Machine-learning estimates, not calculations

diamond cubic Si, (Sb(Si) + Ag(Si)) complex / estimated HSE06 / pairing energy (> 0 is attractive) for neutral pair from neutral constituents 1.12 eV
zinc-blende InP, (Ga(P) + Cl(P)) complex / ML-predicted HSE06 / pairing energy (> 0 is attractive) for Fermi level at the valence band maximum -0.38 eV
diamond-cubic Ge (Fd-3m), substitutional vanadium paired with substitutional boron / ML-predicted HSE06 / pairing energy (> 0 is attractive) for Fermi level in the middle of the gap 0.3 eV
beta-Ga2O3 (C2/m), (Zr(Ga) + Te(O)) complex / ML-estimated HSE06 (remark: shallow levels aren't counted) / charge-state transition level (5+/3+) referenced to the VBM 0.64 eV
3C-SiC, interstitial barium (Ba(i)) diffusion, doubly positive / ML-predicted r²SCAN / migration barrier 2.34 eV
rock-salt MgO, (Y(Mg) + Cd(Mg)) complex / ML-estimated HSE06 (remark: shallow levels aren't counted) / charge-state transition level (+/0) referenced to the VBM 5.84 eV
fluorite CaF2, (Nb(Ca) + Ga(Ca)) complex / ML-estimated HSE06 (remark: shallow levels aren't counted) / charge-state transition level (2+/0) referenced to the VBM 6.66 eV
monoclinic ZrO2, (C(O) + Be(Zr)) complex / estimated HSE06 / pairing energy (> 0 is attractive) for (Be(Zr)-C(O))⁰ from Be(Zr)²⁻ + C(O)²⁺ 3 eV
rutile TiO2 (P42/mnm), Mg on Ti's site next to interstitial F / surrogate HSE06 (remark: shallow levels aren't counted) / charge-state transition level (-/2-) referenced to the VBM 0.81 eV
zinc-blende CdTe (F-43m), (Ge(Cd) + Ca(Cd)) complex / ML-predicted HSE06 (remark: shallow levels aren't counted) / charge-state transition level (2+/0) under the CBM 0.66 eV
InGaZnO4 (P2/m), Fe on Zn's site next to a vacancy of Ga, an ordered alloy / estimated HSE06 / pairing energy (> 0 is attractive) for Fermi level in the middle of the gap 0.82 eV
m-HfO2, (Be(i) + Y(Hf)) complex / estimated HSE06 / pairing energy (> 0 is attractive) for Fermi level in the middle of the gap 0.66 eV
wurtzite AlN (P63mc), Be on Al's site next to Sc on Al's site / ML-predicted HSE06 / pairing energy (> 0 is attractive) for Fermi level at the conduction band minimum 0.1 eV
wurtzite ZnO (P6_3mc), (Zn(O) + Ga(Zn)) complex / surrogate HSE06 (remark: shallow levels aren't counted) / charge-state transition level (2+/+) under the CBM 1.3 eV
zinc-blende GaSb, (V(Ga) + Mn(Ga)) complex / ML-predicted HSE06 / pairing energy (> 0 is attractive) for (Mn(Ga)-V(Ga))⁰ from Mn(Ga)⁰ + V(Ga)⁻ + h⁺ 0.28 eV
corundum Al2O3, interstitial iron (Fe(i)) diffusion, net charge +4 / estimated r²SCAN / migration barrier 4.27 eV
zircon-type HfSiO4, (C(i) + Y(Si)) complex / ML-estimated HSE06 / pairing energy (> 0 is attractive) for Fermi level at the valence band maximum 0.6 eV
HfZrO4 (Pc), Al on Hf's site next to Mg on Zr's site, an ordered alloy / ML-predicted HSE06 / pairing energy (> 0 is attractive) for (Al(Hf)-Mg(Zr))³⁻ from Al(Hf)⁻ + Mg(Zr)²⁻ -0.1 eV
2H-WSe2, (Be(i) + V(Se)) complex / estimated HSE06 / pairing energy (> 0 is attractive) for Fermi level at the conduction band minimum 1.91 eV
cubic BN, (Zr(B) + Mg(B)) complex / ML-estimated HSE06 / pairing energy (> 0 is attractive) for (Mg(B)-Zr(B))²⁻ from Mg(B)⁻ + Zr(B)⁻ 0.06 eV
zinc-blende Si0.5Ge0.5 (F-43m), (O(Si) + N(Ge)) complex, ordered alloy structure / surrogate HSE06 / pairing energy (> 0 is attractive) for (N(Ge)-O(Si))⁺ from N(Ge)⁰ + O(Si)⁺ 2.21 eV
C-type Y2O3, (V(O) + Mg(Y)) complex / ML-estimated HSE06 (remark: shallow levels aren't counted) / charge-state transition level (+/0) referenced to the VBM 3.7 eV
low quartz (SiO2), (K(i) + F(O)) complex / estimated HSE06 / pairing energy (> 0 is attractive) for (F(O)-K(i))²⁻ from F(O)⁻ + K(i)⁻ 0 eV
β-Si3N4 (P63/m), Ge on Si's site next to Ta on Si's site / surrogate HSE06 / pairing energy (> 0 is attractive) for (Ge(Si)-Ta(Si))³⁻ from Ge(Si)²⁻ + Ta(Si)⁻ 0.07 eV